Estimates, from a fitted model

For each compound: ML-estimated atomic volume Ω [Å³]; ML-estimated melting point [K]; ML-estimated room-temperature thermal conductivity [W/(m K)]
CsAuO3: 20 822 1.82
KIn₉Rh₂: 24 928 26.3
RbAlSi₂S₆: 24 1101 1.29
CaNi₅: 13.7 1591 46.6
Tb₂PFeO₆: 11.9 1782 2.41
Pb₀.₁₈Ca₂.₈₂MnH₁₂S₂O₁₇: 9.9 812 1.51
Tl₀.₂₄Ag₂.₇₆AsSe₃: 23 717 0.208
NiB₂F₈: 11.3 647 3.18
Rb₄NaPt₂Cl₁₃: 27 754 0.72
Sr₂CaLaGa₂Ru₂O₁₂: 12.3 1710 2.17
KZnCO₃Cl (P6̄c2, No. 188): 17.1 974 1.30
C₆H₃BrS₂: 14.5 518 2.99
Sr2In0.1B4.9ClO9: 12.2 1483 2.39
BaVAsO₆: 14.5 1306 2.64
K₃ZnBrCl₄O₃: 25 569 0.76
MnFe₁.₉₈Ga₀.₀₂O₄: 10.9 1764 7.2
Sc₂NiB₆: 9.2 2372 38.8
SrH₁₀S₃AsO₅: 12.2 552 0.91
H₁₀Rb₂S₂Br₂Cl₄O: 18.9 410 0.58
NdIn₂Ga₂ (I4/mmm, No. 139): 23 1042 23.1
RbBa₅NF₄: 30 1077 2.38
BaSr₄Y₂O₈: 16.8 2269 1.57
Ga0.9Al0.1Sb: 29 953 12.5
IFeCl4: 29 443 1.12